Surrogate-model predictions

Task: estimate the ML-estimated HSE06 result for interstitial O beside an extra, interstitial Co atom in HfO2 (Pca21) (remark: shallow levels aren't counted).
Answer: transition level above valence band (-3/-5) 6.04 eV

Task: estimate the ML-predicted HSE06 result for the Be_Ga-W_Ga complex in wurtzite GaN (P63mc).
Answer: defect-pair binding energy for Be_Ga(-1) + W_Ga(+1) → Be_Ga–W_Ga(0) 0.59 eV

Q: What does ML-predicted HSE06 give for the Zn_Ga-C_i pair in zinc-blende GaAs (remark: shallow levels aren't counted)?
A: The 0/-1 level relative to the VBM is 0.64 eV.

Q: What does ML-predicted HSE06 give for the nearest-neighbour configuration of the H_i defect and one W atom in place of a host B atom in cubic BN?
A: The binding energy at E_F = the conduction band's bottom is 1.28 eV.

Task: estimate the estimated HSE06 result for Na at a site normally held by Zr with the Na_i defect as its nearest neighbour in HfZrO4 (Pc) (an ordered alloy).
Answer: reaction energy gain for Na_Zr(-3) + Na_i(+1) → Na_Zr–Na_i(-2) 1 eV

Task: estimate the ML-predicted HSE06 result for the first-neighbour pair formed by one C atom in an interstitial position and Zn substituting for Y in cubic Y2O3 (Ia-3).
Answer: binding energy of the -1 complex 1.19 eV

Q: What does estimated r2SCAN give for interstitially diffusing Cd with charge 0 in ZrO2 (monoclinic)?
A: The long-range migration barrier is 2.11 eV.

Task: estimate the surrogate HSE06 result for Ca on In's site next to Na on Ga's site in In0.5Ga0.5As, with In and Ga in alternate (001) planes (the real alloy is mostly random) (remark: shallow levels aren't counted).
Answer: location of ε(0/-1) above the valence band edge 0.17 eV

Q: What does surrogate HSE06 give for the nearest-neighbour pair of substitutional Sc on the In site and Cu occupying one In site in zinc-blende InP (F-43m)?
A: The association energy for Cu_In(-1) + Sc_In(0) → Cu_In–Sc_In(-1) is 0.03 eV.

Q: What does ML-HSE06 give for a complex of Nb occupying one Mg site and the P_O substitutional defect at nearest-neighbour separation in rock-salt MgO (remark: shallow levels aren't counted)?
A: The distance of the +1/0 level below the conduction band is 2.18 eV.

Q: What does estimated HSE06 give for Ni at a site normally held by W as a nearest neighbour of the O_S substitutional defect in tungstenite (WS2) (P63/mmc)?
A: The binding energy (positive if they attract) (Ni_W(-3) + O_S(0) → Ni_W–O_S(-3)) is 0.24 eV.

Task: estimate the surrogate HSE06 result for Ge on the Zr sublattice directly beside B on the Si sublattice in zircon-type ZrSiO4.
Answer: binding energy (positive if they attract) (between neutral defects) 0.33 eV

Q: What does ML-HSE06 give for Te at a site normally held by Si adjacent to a single C atom replacing Si in 4H-SiC (P63mc) (remark: shallow levels aren't counted)?
A: The transition level above valence band (+1/0) is 2.18 eV.

Task: estimate the surrogate HSE06 result for the Y_Sn-Cl_i complex in rutile SnO2 (P42/mnm).
Answer: neutral-state association energy 3.09 eV

Q: What does surrogate r2SCAN give for vacancy-mediated gallium diffusion in Rh (Fm-3m) (fcc, on Rh's site, paired with a vacancy of Rh)?
A: The diffusion barrier is 1.76 eV.

Q: What does surrogate HSE06 give for substitutional F on the O site as a nearest neighbour of one Fe atom in place of a host Al atom in rhombohedral LaAlO3?
A: The binding energy (positive if they attract) (Fermi level at the valence band's top) is -0.29 eV.

Task: estimate the ML-r2SCAN result for Ni_Al with a neighbouring V_Al with charge -2 in α-Al2O3.
Answer: kinetic barrier to long-range diffusion 2.48 eV

Q: What does ML-estimated HSE06 give for the Ge_Si-V_Si complex in diamond cubic Si (Fd-3m) (remark: shallow levels aren't counted)?
A: The -1/-2 charge-state transition energy above the VBM is 1.04 eV.

Q: What does estimated HSE06 give for the La_Sc-Sc_i complex in bixbyite Sc2O3?
A: The fixed-charge binding energy (q = +1) is 0.63 eV.

Task: estimate the surrogate HSE06 result for S substituting C and migrating via a C vacancy with charge -2 in diamond.
Answer: migration barrier 7.71 eV

Task: estimate the estimated HSE06 result for Hf_int^+4 in AlN (P63mc) (wurtzite).
Answer: long-range migration barrier 2.01 eV

Q: What does surrogate r2SCAN give for Fe_i [+3] in LiTaO3 (rhombohedral)?
A: The long-range migration barrier is 1.93 eV.

Task: estimate the ML-predicted HSE06 result for the Ti_Hf-Zn_Hf pair in hafnon, HfSiO4.
Answer: complex binding energy for total charge +1 0.18 eV

Task: estimate the estimated HSE06 result for the Be_i-Na_i complex in 2H-MoS2 (P63/mmc).
Answer: binding energy (positive if they attract) (Be_i(0) + Na_i(+1) → Be_i–Na_i(+1)) 0.25 eV